Estimated by a model fitted to DFT

formula & method & remark & work of separation W_sep [J/m^2] \\
\hline
Fm-3m Co2MnGa(110) on Pm-3m PbTiO3(100) & ML-estimated r2SCAN+rVV10 & this method failed a lab check: work of separation & 1.98 \\
monoclinic MoTe₂(001)/hexagonal SrAgP(101̄0) stack & ML-estimated r2SCAN+rVV10 & this method failed a lab check: work of separation & 0.46 \\